Rough figures, taken from calculations and perturbed at random.

The entry for La hopping between interstitial positions in zinc-blende cadmium(II) telluride (q = +3) (remark: The lowest form's or the saddle's largest moves, in the smaller cell and then in HSE06, add up to over 0.8 Å, so HSE06's value is less sure) records the approximate DFT (r2SCAN) barrier to long-range migration in three dimensions as 1.07 eV.
Checked the approximate DFT (r2SCAN) barrier to long-range migration in three dimensions for V_Ir-mediated Ta_Ir diffusion in fcc iridium and got about 2.26 eV.
The entry for V_Ca-mediated Ni_Ca diffusion in fluorite-type calcium difluoride (q = -2, unpaired electrons: 2) records the approximate DFT (r2SCAN) barrier to long-range migration in three dimensions as 1.42 eV.
For reference, the approximate hybrid DFT (HSE06) [0 0 1] migration barrier for Cu hopping between interstitial positions in rutile titanium(IV) oxide (q = +2, unpaired electrons: 1) is 0.4 eV.
At the approximate DFT (r2SCAN) level, the barrier to long-range migration in three dimensions for Mg hopping between interstitial positions in 3C-carborundum (q = +2) is 2.6 eV.
Within approximate DFT (r2SCAN), the migration energy barrier E_m parallel to the (0 0 1) plane for Mo hopping between interstitial positions in rhombohedral lithium metatantalate (q = +6) (remark: In r2SCAN the search met a form with two or more host atoms on other elements' sites, 2.7 eV under the path's top; The lowest form's or the saddle's largest moves, in the smaller cell and then in HSE06, add up to over 0.8 Å, so HSE06's value is less sure) comes to 4.17 eV.
Using approximate hybrid DFT (HSE06), we find that the migration energy barrier E_m parallel to the (0 0 1) plane for Ru hopping between interstitial positions in bulk 2H-moly disulfide (q = 0) (remark: At the highest saddle the closed shell isn't the lowest electronic state; If the spin changes on the way, to 2 unpaired electrons, the barrier in r2SCAN could be as low as 0.87 eV; If the spin changes on the way, to 2 unpaired electrons, the barrier in HSE06 could be as low as 0.78 eV) is 1.51 eV.
According to approximate hybrid DFT (HSE06), the barrier to long-range migration in three dimensions for La hopping between interstitial positions in ordered zinc-blende SiGe (q = +3) (remark: In r2SCAN, at the highest saddle, a mostly empty level lies below the host's valence edge, so the defect may not quite hold this charge there; At the highest saddle the closed shell isn't the lowest electronic state) equals 1.52 eV.
